These calculated values have been blurred a little, so none is exact.

The approximate r²SCAN (VASP, unrelaxed, k points: 2) prediction for the shift of the electron barrier of Ga substituting for Si in atomic layer 2 of the interface between amorphous Ti0.50Si0.50 and Si (site 3, coordinated by 2 Ti and 4 Si, sample 14) is 0.26 eV.
Applied to the Au–vacancy pair moving on the Mo sublattice in molybdenum (Mo), approximate r2SCAN gives the solute-vacancy binding energy (positive if they attract) as 0.77 eV.
Question: For Se replacing Ge or Si at the interface between Si0.5Ge0.5 and the Si(110) substrate (sheet concentration of 1.19×10¹⁴ atoms/cm²) (remark: the alloy is an ordered stand-in), what is the energy relative to the main interface site (in place of Ge, in the first atomic layer of Si0.5Ge0.5) in approximate r2SCAN? Answer: 0.0 eV.
Turning to the GaAs/Ge(001) interface, the approximate r2SCAN valence band offset (GaAs less Ge) amounts to -0.59 eV.
With exchange and correlation described by approximate r2SCAN, the solute-vacancy binding energy (positive if they attract) for the Cu–vacancy pair moving on the Ag sublattice in silver (Ag) is 0.0 eV.
With approximate HSE06, the binding energy (positive if they attract) (between neutral defects) for a vacancy–P defect pair (Vac_N–P_Si) in β-silicon nitride (remark: P_Si–v_N can rearrange into a lower defect) is 4.2 eV.
Checked the approximate r2SCAN migration barrier (within the (0 0 1) plane) for Mg migration by the vacancy mechanism in La2O3 (P-3m1, hexagonal, on La's site, paired with a vacancy of La, charge -4) (remark: The guest and the vacancy have formal charges of one sign, so they may repel, and be kept together only by the definition) and got 1.33 eV.
Property: valence offset (film less substrate); system: mullite-type Bi2Al4O9(010)/cubic Cu3NbS4(110); approximate r²SCAN+rVV10 with HSE06 band edges value: about -1.32 eV.
Estimated binding energy (positive if they attract) (Fermi level at mid-gap) for F on O's site next to N on O's site in monoclinic ZrO2 (P21/c) (approximate HSE06): 0.34 eV.
In the case of Se_Ge or Se_Si at the Si0.5Ge0.5/Ge(001) heterointerface (sheet concentration of 1.55×10¹⁴ atoms/cm²) (remark: the alloy is an ordered stand-in), the segregation energy (from the interior of Ge) from approximate r2SCAN is about -0.17 eV.
